Estimates for ideal, clean interfaces

{"compound": "rhombohedral LaAlO3(10-14)/tetragonal CsAuCl3(112) junction", "method": "ML-estimated r2SCAN+rVV10", "separation work [J/m^2]": 0.65}
{"compound": "orthorhombic Ge2ON2(110)/cubic AlSb(110) junction", "method": "ML-estimated r2SCAN+rVV10", "separation work [J/m^2]": 1.41}
{"compound": "Fm-3m PaN(100) on Pn-3m Ag2O(100)", "method": "ML-estimated r2SCAN+rVV10", "remark": "this method failed a lab check: work of separation", "separation work [J/m^2]": 4.6}
{"compound": "Be(0001)/anti-CdI2-type Nb2C(01−11) stack", "method": "ML-estimated r2SCAN+rVV10", "remark": "this method has passed no lab check, and failed one on pairs that react", "ideal work of separation (W_sep) [J/m^2]": 3.62}
{"compound": "hexagonal TaB2(0001)/corundum-type Mg4Nb2O9(0001) junction", "method": "ML-estimated r2SCAN+rVV10", "remark": "this method failed a lab check: work of separation", "separation work [J/m^2]": 2.94}
{"compound": "hexagonal Zr3Al3C5(0001)/monoclinic HgCdO2(010) junction", "method": "ML-estimated r2SCAN+rVV10", "remark": "this method failed a lab check: work of separation", "separation work [J/m^2]": 3.07}
{"compound": "orthorhombic CuSe2(001)/triclinic Te3SeO8(001) junction", "method": "ML-estimated r2SCAN+rVV10", "remark": "this method failed a lab check: work of separation", "separation work [J/m^2]": 0.36}
{"compound": "Al(001)/V-terminated A15-type V3Si(001) stack", "method": "ML-estimated r2SCAN+rVV10", "remark": "this method has passed no lab check, and failed one on pairs that react", "ideal work of separation (W_sep) [J/m^2]": 3.6}
{"compound": "hexagonal HfB2(10-11)/tetragonal Ga2AsP(112) [zincblende (110)] junction", "method": "ML-estimated r2SCAN+rVV10", "remark": "this method failed a lab check: work of separation", "separation work [J/m^2]": 1.81}
{"compound": "rhombohedral As(0001)/orthorhombic NiSi(011) junction", "method": "ML-estimated r2SCAN+rVV10", "separation work [J/m^2]": 1.07}
{"compound": "tetragonal Hf3Ge2(100)/rhombohedral Ni3C(11-23) junction", "method": "ML-estimated r2SCAN+rVV10", "separation work [J/m^2]": 4.41}
{"compound": "P63mc CdSe(11-20) on C2/c PrNbO4(22-1)", "method": "ML-estimated r2SCAN+rVV10", "separation work [J/m^2]": 0.77}
{"compound": "Sr(111) on NaCl(110) (rock salt structure)", "method": "ML-estimated r2SCAN+rVV10", "remark": "this method failed a lab check: a work of adhesion's change between two substrates", "ideal work of separation (W_sep) [J/m^2]": 0.45}
{"compound": "fcc Cu(111)/orthorhombic ScAlO3(110) junction", "method": "ML-estimated r2SCAN+rVV10", "remark": "this method failed a lab check: work of separation", "separation work [J/m^2]": 1.02}
{"compound": "body-centered cubic Mo(110)/D019 Ti3Al(10-10) junction", "method": "ML-estimated r2SCAN+rVV10", "separation work [J/m^2]": 4.56}
{"compound": "orthorhombic Pd7Se4(010)/tetragonal HfH2(101) junction", "method": "ML-estimated r2SCAN+rVV10", "separation work [J/m^2]": 2.56}
{"compound": "face-centered cubic Rh(111)/body-centered cubic Li(110) junction", "method": "ML-estimated r2SCAN+rVV10", "separation work [J/m^2]": 2.69}
{"compound": "Fm-3m Pt(100) on Cmcm SnSe(111)", "method": "ML-estimated r2SCAN+rVV10", "remark": "this method failed a lab check: work of separation", "separation work [J/m^2]": 2.29}
{"compound": "orthorhombic YGe(010)/C15 PrPt2(110) junction", "method": "ML-estimated r2SCAN+rVV10", "separation work [J/m^2]": 2.92}
{"compound": "tetragonal CoSn2(100)/cubic TaIr3(111) junction", "method": "ML-estimated r2SCAN+rVV10", "separation work [J/m^2]": 2.7}
{"compound": "α-Ti3AlC2(0001)/hexagonal TaSi2(10-10) junction", "method": "ML-estimated r2SCAN+rVV10", "separation work [J/m^2]": 3.98}
{"compound": "hexagonal Cd(10-10)/orthorhombic Ta5B6(111) junction", "method": "ML-estimated r2SCAN+rVV10", "separation work [J/m^2]": 2.54}
{"compound": "CuAu-I-type MnPt(101)/tetragonal BaNb4O6(001) junction", "method": "ML-estimated r2SCAN+rVV10", "separation work [J/m^2]": 1.7}
{"compound": "hexagonal Nd(0001)/orthorhombic CsCuO(010) junction", "method": "ML-estimated r2SCAN+rVV10", "remark": "this method failed a lab check: work of separation", "separation work [J/m^2]": 0.4}
{"compound": "cubic SrMg(110)/tetragonal Ta2Ni(110) junction", "method": "ML-estimated r2SCAN+rVV10", "separation work [J/m^2]": 2.42}
{"compound": "tetragonal TiAlN2(001) [rock salt (100)]/cubic NiAl(110) junction", "method": "ML-estimated r2SCAN+rVV10", "separation work [J/m^2]": 2.39}
{"compound": "face-centered cubic Au(100)/tetragonal BaSe3(101) junction", "method": "ML-estimated r2SCAN+rVV10", "remark": "this method failed a lab check: work of separation", "separation work [J/m^2]": 0.95}
{"compound": "Fm-3m PbSe(100) on Pnma AlO2H(100)", "method": "ML-estimated r2SCAN+rVV10", "separation work [J/m^2]": 0.41}
{"compound": "orthorhombic RuGa2(001)/InSe(0001) (P-6m2) junction", "method": "ML-estimated r2SCAN+rVV10", "separation work [J/m^2]": 0.67}
{"compound": "cubic V3Sb(110)/cubic Sr3SnO(110) junction", "method": "ML-estimated r2SCAN+rVV10", "separation work [J/m^2]": 1.82}
{"compound": "cubic NbN(100)/cubic CsBr(100) junction", "method": "ML-estimated r2SCAN+rVV10", "remark": "this method failed a lab check: work of separation", "separation work [J/m^2]": 0.49}
{"compound": "cubic PdCu3(100)/cubic AlAs(100) junction", "method": "ML-estimated r2SCAN+rVV10", "remark": "this method failed a lab check: work of separation", "separation work [J/m^2]": 2.24}